# Predictions of a model fitted to DFT (not first-principles results)

## monoclinic C13H12FBO (P21)
ML-DFT (r2SCAN) results
band gap Eg neglecting spin-orbit coupling (r2SCAN): 2.99 eV

## trigonal NiW7O23 (P3m1)
ML-r2SCAN+rVV10 and r2SCAN results
largest ωLO among the polar modes: 1058 1/cm

## rhombohedral Ti5Tl (R32)
ML-DFT (r2SCAN) results
ε2 at 1.5 eV excluding the intraband (Drude) term: 31.5

## monoclinic GaPdF7 (P21/c)
ML-DFT (r2SCAN) results
elastic modulus c13: 40 GPa

## trigonal LiBiV2S4 (P3m1)
ML-DFT (r2SCAN) results
cohesive energy (E_coh): 4.15 eV atom⁻¹

## I-42d ZnSnSb2(100) on P-3m1 La2O3(01-11), fit 2
ML-r2SCAN+rVV10 results
minimum atom–atom distance between film and substrate: 1.92 Å

## tetragonal CsNa2Mn9Te12 (I-4m2)
ML-r2SCAN+rVV10 results
elastic modulus (E): 22.9 GPa

## Nd3Au6Sb5 (Pmmn)
ML-DFT (r2SCAN) results
electronic density of states at the Fermi level N(EF): 0.260 per eV per atom

## tetragonal Mn2Rh3Sn2 (P-4m2)
ML-DFT (r2SCAN) results
magnetic moment per atom: 1.174 μ_B/atom

## trigonal Ag2CaPt2S6 (P-31m)
ML-DFT (r2SCAN) results
estimated slope of Eg versus the natural logarithm of volume: 2.17 eV

## SrAu6Ga2 (C2/m)
ML-DFT (r2SCAN) results
elastic modulus c44: 24.5 GPa

## rhombohedral HgYSbTe (R3m)
ML-r2SCAN+rVV10 results
vibrational contribution to the free energy at 600 K: -253 meV/atom

## CaRh2Se4 (P2/m)
ML-DFT (r2SCAN) results
vibrational contribution to the free energy at 100 K: 27.2 meV/atom

## Hf3Cr4Sb3As4 (P2)
ML-DFT (r2SCAN) results
resistivity–mean free path product along the best axis: 34.5 ×10⁻¹⁶ Ω m²

## cubic MgSc2O4 (Fd-3m)
ML-r2SCAN+rVV10 results
hydrostatic pressure coefficient of the energy gap: 8 meV/GPa

## Ca2Zn7Ge (P-4m2)
ML-DFT (r2SCAN) results
elastic modulus c66: 25.1 GPa

## tetragonal GeSb2O7 (P42/m), temp. 300 K
ML-DFT (r2SCAN) results
phonon thermal conductivity for a grain size of 100 nm: 9.2 W/mK

## monoclinic Co6NiPt3 (C2/m)
ML-r2SCAN+rVV10 results
ε2 at 1.25 eV excluding the intraband (Drude) term: 39.8

## ScSbO3 (R-3)
ML-DFT (r2SCAN) results
electron effective mass along [001]: 2.45 mₑ

## tetragonal Y2TaInO (P4/mmm)
ML-DFT (r2SCAN) results
reflectance at a wavelength of 633 nm: 52.3 %

## orthorhombic V12RhPt3 (Amm2)
ML-DFT (r2SCAN) results
dip reflectivity R_dip: 59.1 %

## Ti2AlC contact on Si(100)
ML-r2SCAN with HSE06 band edges results
remark: this method failed a lab check
Schottky barrier height for holes: 0.82 eV

## Pt2NiGa (P4/mmm)
ML-DFT (r2SCAN) results
ε2 at 1.25 eV excluding the intraband (Drude) term: 41.3

## cubic BaPt4Zn2 (Pm-3m)
ML-DFT (r2SCAN) results
ρ_calc: 13.5 g/cm³

## monoclinic MgCdMo2Se8 (P21/c)
ML-r2SCAN+rVV10 and r2SCAN results
m_pol (holes): 1.61 mₑ

## orthorhombic Ca8Mg2Zn5Ag5 (Cmc21)
ML-DFT (r2SCAN) results
Fermi-surface rms average of vF: 4.08 ×10⁵ m/s

## monoclinic Tl3Ba2NpO6 (C2/m)
ML-r2SCAN shifted to the HSE06 gap results
E_onset (direct absorption, α = 1/μm): 2.91 eV

## triclinic B16H10CdAs6S2 (P-1)
ML-r2SCAN+rVV10 results
width of the widest forbidden frequency range between phonon bands: 1468 1/cm

## tetragonal Cr4NiSn (I4/m)
ML-DFT (r2SCAN) results
magnitude of the spin polarization at the Fermi level: 1.0 %

## ScNi2Ga on AlP(001)
ML-r2SCAN with HSE06 band edges results
remark: this method failed a lab check
Schottky barrier height for holes: 1.94 eV

## triclinic AgHgF6 (P-1)
ML-hybrid DFT (HSE06) results
electronic polarisability: 13.5 Å³ per formula unit

## triclinic Pd(VF6)2 (P-1)
ML-r2SCAN+rVV10 results
maximum on-site magnetic moment: 1.42 μ_B